{"formula": "NiAg₂CuV₂O₈ (010) surface", "sg": "P-1, #2", "case": "from the bulk band edges", "xc": "ML-r²SCAN", "VBM depth below vacuum [eV]": 6.25}
{"formula": "Ra₃Y₄O₉ (10-11) surface", "sg": "R32, #155", "case": "from the bulk band edges", "xc": "ML-r²SCAN", "VBM depth below vacuum [eV]": 4.60}
{"formula": "Sr₉ZrSi₂O₁₅ (110) surface", "sg": "I4/mcm, #140", "case": "from the bulk band edges", "xc": "ML-r²SCAN", "VBM depth below vacuum [eV]": 3.83}
{"formula": "C₁₃H₂₃N₃O₃ (110) surface", "sg": "P1, #1", "case": "from the bulk band edges", "xc": "ML-HSE", "VBM depth below vacuum [eV]": 6.30}
{"formula": "Ag₂SnSe₃ (100) surface", "sg": "Cmc2₁, #36", "case": "from the bulk band edges", "xc": "ML-r2SCAN+rVV10", "VBM depth below vacuum [eV]": 5.42}
{"formula": "barium bromide (BaBr₂)", "sg": "R-3m, #166", "case": "(10-11) surface, from the bulk band edges", "xc": "ML-r2SCAN+U+rVV10", "VBM depth below vacuum [eV]": 7.30}
{"formula": "Ca₂TeF₂ (0001) surface", "sg": "P-3m1, #164", "case": "from the bulk band edges", "xc": "ML-r²SCAN", "VBM depth below vacuum [eV]": 3.97}
{"formula": "MgMnMo₃O₈ (20-23) surface", "sg": "P6₃mc, #186", "case": "from the bulk band edges", "xc": "ML-HSE", "VBM depth below vacuum [eV]": 6.07}